Neither calculated nor measured, every value below is a machine-learned model's estimate of what the named method would find. Some random noise has been added.

We consider Ni(001)/lithium niobate-type LiTaO3(11-20) with 8.6 atoms/nm² of H between film and substrate (remark: not checked against measurements), for which the ML-r2SCAN work of separation (relaxed separated slabs minus the joined interface, per unit area, with the impurity on its preferred side) is 1.01 J/m2.
The value we adopt for the ML-r2SCAN+rVV10 interfacial work of separation of HfO2(210) (polar orthorhombic hafnia structure) covered first with 3.5 atoms/nm² of Si and then with TiAl(101) (remark: this method failed a lab check: a work of adhesion's change between two substrates) is 1.18 J/m².
With the ML-r2SCAN functional, the work of adhesion (energy per area to part the interface into relaxed surfaces, leaving the impurity where the energy is lower) for Co(0001)/TiO2-ended cubic perovskite-type SrTiO3(001) with H at 5.3 atoms per nm² between film and substrate (remark: not checked against measurements) works out to 0.9 J/m2.
With the ML-r2SCAN+rVV10 functional, the relaxed separation work for the CuAu(101)/Ta2Si(112) (CuAl2 structure) stack with F at a dose of 1.2e15 cm^-2 between the layers (remark: this method has passed no lab check, and failed one on pairs that react) works out to 0.48 J/m².
As for the Pd(111)/VB(111) (CrB structure) boundary decorated with C at 9.5 atoms per nm² (remark: not checked against measurements), the work of adhesion (energy per area to part the interface into relaxed surfaces, leaving the impurity where the energy is lower) with ML-r2SCAN comes out at 2.40 J/m2.
The impurity-modified work of separation obtained with ML-r2SCAN+rVV10 for C54-type TiSi2(001) coated with Sn(100), with O at an areal density of 11.1 nm^-2 at the boundary (remark: this method has passed no lab check, and failed one on pairs that react) is 0.3 J/m².
When the Bi(0001)/molybdenum disilicide-type MoSi2(110) interface with 2.4e14 atoms/cm² of B (remark: not checked against measurements) is treated with ML-r2SCAN, the relaxed work of adhesion is 0.7 J/m².
Method: ML-r2SCAN+rVV10; property: interfacial work of separation (both surfaces relaxed, impurity retained by the one that binds it more strongly); structure: the Ir(111)/ZrO2(101) (tetragonal zirconia structure) interface with 2.2 H atoms per square nanometre (remark: this method failed a lab check: a work of adhesion's change between two substrates); value: 1.18 J/m².
According to ML-r2SCAN, the relaxed interfacial work of separation for IrO2(110) (rutile structure) coated with Cu3Au(111), with an amount of C equivalent to 1/3 ML at the boundary (remark: not checked against measurements) equals about 1.2 J/m².
What does ML-r2SCAN+rVV10 give for the relaxed work of separation of Rh(111) in contact with LiGaO2(010) (β-NaFeO2 structure) across an interface containing an amount of F equivalent to 0.15 ML (remark: this method failed a lab check: a work of adhesion's change between two substrates)? 1.6 J/m2.
System: Pd(001) on RuO2(100) (rutile structure) with S at 10.8 atoms per nm² where the two meet (remark: this method has passed no lab check, and failed one on pairs that react); functional: ML-r2SCAN+rVV10; work of separation (relaxed, with the impurity staying on whichever surface gives the lower energy): about 0.7 J/m2.
Density functional theory with ML-r2SCAN+rVV10 puts the relaxed work of separation for the interface between Au(111) and PdSi(111) (MnP structure) containing 3.8 atoms of F per square nanometre (remark: this method has passed no lab check, and failed one on pairs that react) at about 1.31 J/m2.
The impurity-modified work of separation obtained with ML-r2SCAN for a film of W(110) on anti-CdI2-type Nb2C(0001) with N at an areal density of 7.1 nm^-2 at the interface (remark: not checked against measurements) is 3.9 J/m2.
